Sc7O6N [R-3]
functional: ML-r2SCAN
bulk resistivity at room temperature: 31 μΩ cm

bismuth triselenide (Bi2Se3) [R-3m], vacancy-mediated Bi self-diffusion, ion charge: 3, path: the easiest
functional: ML-r2SCAN+rVV10 on a learned potential's paths
migration barrier Em: 1.3 eV

Ba3NbAs3S2O17 [P-4m2]
functional: ML-HSE06
ion-clamped dielectric constant: 2.8

Sc6Li7 [R-3m], (10-11) surface
functional: ML-r2SCAN
surface energy: 0.9 J m-2

interface between crystalline Zr3TiN4 and amorphous HfO2
functional: ML-r2SCAN
remark: a learned potential made the glass; this method failed a lab check
gate electrode EWF: 3.5 eV

Zr-terminated ZrB2 (0001)–CoAl (110) interface
functional: ML-r2SCAN+rVV10
remark: this method failed a lab check
ideal work of separation (W_sep): 4.5 J m-2

AlGaSiAg2O6 [P-1], (01-1) surface
functional: ML-r2SCAN
surface energy: 0.8 J m-2

P6_3/mmc Ti2AlC (0001)/C2/c SrSiO3 (11-1)
functional: ML-r2SCAN+rVV10
remark: this method failed a lab check
separation work: 1.4 J m-2

SnO2–GeO2–Ga2O3 glass (72.5 mol% SnO2, 23.8 mol% GeO2, 3.6 mol% Ga2O3)
functional: ML-r2SCAN+rVV10
remark: a learned potential made the glass
formation energy: -1.7 eV/atom

Al0.875In0.125Sb/Al0.5Ga0.5As0.5625Sb0.4375 interface grown on AlP(001)
functional: ML-HSE06 + spin-orbit coupling
remark: this method failed a lab check
Ev(In0.125Al0.875Sb) - Ev(Al0.5Ga0.5As0.5625Sb0.4375): 0.4 eV

Ni4Ge2P2O11 [Amm2]
functional: an ML model of an optimally tuned hybrid with spin-orbit coupling
predicted band-gap energy: 4.7 eV

Ba2NiGe [R3m], (0001) surface
functional: ML-r2SCAN
surface energy: 0.2 J m-2

Mn2ScGeN [Cmcm], (Mn_Ge + Ge_Mn) defect complex, charge: 0
functional: ML-r2SCAN
formation energy of a close antisite pair: 2.3 eV

magnesium metavanadate (MgV2O6) [Pbca], (100) facet
functional: ML-r2SCAN
surface energy: 0.6 J m-2

calcium aluminum gallium nitride (Ca2Al10GaN9) [P6_3/mmc]
functional: ML-r2SCAN
formation energy: -1.2 eV/atom

potassium lithium arsenide (KLi3As) [C2]
functional: ML-PBEsol
bulk modulus K: 11 GPa